Estimated by a model fitted to DFT

compound; symmetry; system; method; remark; result
tungstenite (WS2); P63/mmc; Ca_W-N_i complex; ML-predicted HSE06; shallow levels aren't counted; location of ε(0/-1) above the valence band edge 0.35 eV
rhombohedral LaAlO3; -; Zr substituting for Al paired with a vacancy on the O site; estimated HSE06; shallow levels aren't counted; energy of the +1/0 transition above the valence band top 5.31 eV
hexagonal La2O3; -; Ga on La's site next to Zr on La's site; ML-estimated HSE06; shallow levels aren't counted; energy of the -1/-3 transition above the valence band top 4.89 eV
rock-salt MgO; -; N occupying one O site next to Cd substituting for Mg; ML-predicted HSE06; -; reaction energy gain for Cd_Mg(0) + N_O(+1) → Cd_Mg–N_O(+1) 0.44 eV
fluorite CaF2; -; O atom at an interstitial site beside the Ca vacancy; estimated HSE06; -; complex binding energy, v_Ca(-2) + O_i(-2) → v_Ca–O_i(-4) -1.06 eV
c-Si; -; Au on the Si site next to Pt on the Si site; ML-estimated HSE06; shallow levels aren't counted; 0/-1 level relative to the VBM 0.57 eV
polar orthorhombic HfO2; -; Ni at an interstitial site as a nearest neighbour of substitutional Nb on the Hf site; estimated HSE06; -; binding energy (positive if they attract) (Nb_Hf(+1) + Ni_i(+1) → Nb_Hf–Ni_i(+2)) 0.09 eV
zircon-type HfSiO4; -; B_Hf-Sn_Hf pair; ML-predicted HSE06; shallow levels aren't counted; transition level above valence band (+2/+1) 0.14 eV
diamond (C); -; 1NN complex of one Co atom in an interstitial position with Cu at an interstitial site; estimated HSE06; -; complex binding energy for total charge -1 1.76 eV
β-Si3N4; -; nearest-neighbour pair of a single C atom replacing N and one C atom in place of a host N atom; ML-estimated HSE06; -; binding energy with pair and constituents neutral 0.83 eV
zinc-blende GaSb; -; Nb_Ga substitutional defect next to the N-on-Sb substitution; estimated HSE06; -; energy released by the reaction N_Sb(0) + Nb_Ga(0) → N_Sb–Nb_Ga(0) 0.4 eV
α-BeO; -; phosphorus on the oxygen site beside magnesium substituting for beryllium; surrogate HSE06; shallow levels aren't counted; energy of the +1/0 transition above the valence band top 3.18 eV
m-ZrO2; -; Ca at a Zr site next to a Li atom at an interstitial site; estimated HSE06; -; binding energy (positive if they attract) (Ca_Zr(-2) + Li_i(+1) → Ca_Zr–Li_i(-1)) 0.68 eV
SiGe, ordered as zinc blende (the real alloy is random); -; nearest-neighbor pair of an O interstitial and Au replacing a Ge atom; estimated HSE06; -; binding energy (positive if they attract) (Au_Ge(+1) + O_i(0) → Au_Ge–O_i(+1)) 0.57 eV
zinc-blende ZnSe; -; Ag(i) in the +2 charge state; ML-predicted r2SCAN; -; activation energy for migration 0.42 eV
wurtzite ZnO; P63mc; As occupying one O site paired with Mn at an interstitial site at nearest-neighbour distance; surrogate HSE06; shallow levels aren't counted; transition level below conduction band (+1/0) 0.31 eV
crystalline InGaZnO4, with Ga and Zn ordered in rows; -; Be on the Zn sublattice next to a single Mg atom replacing Zn; surrogate HSE06; -; Fermi-level-dependent binding energy at the conduction band's bottom 0.03 eV
beta-Ga2O3; -; Ga at an interstitial site in the first coordination shell of a vacant O site; estimated HSE06; -; complex binding energy with E_F at the host's own trapped hole's level -1.46 eV
GaN; P63mc; Ga-site Cu with an adjacent Ga vacancy in the -5 charge state, wurtzite; estimated r2SCAN; -; activation energy for migration 2.04 eV
SiC; P63mc; migration of interstitial Ca, 4H, charge +2; ML-r2SCAN; -; kinetic barrier to long-range diffusion 2.22 eV
rutile TiO2; -; W on Ti's site next to interstitial Fe; ML-HSE06; -; binding energy of the pair in charge state +2 0.14 eV
HfZrO4; Pc; Si replacing a Zr atom paired with Zn in place of one Hf atom, an ordered alloy; ML-HSE06; -; binding energy (positive if they attract) (Fermi level at the conduction band's bottom) -0.2 eV
diamond-cubic Ge; Fd-3m; Al at a site normally held by Ge as a nearest neighbour of Mg occupying one Ge site; surrogate HSE06; shallow levels aren't counted; ε(-1/-2) above the valence band maximum 0.3 eV
2H-AlN; -; In_Al substitutional defect adjacent to substitutional Zn on the Al site; ML-HSE06; -; pair binding energy for a Fermi level at mid-gap -0.02 eV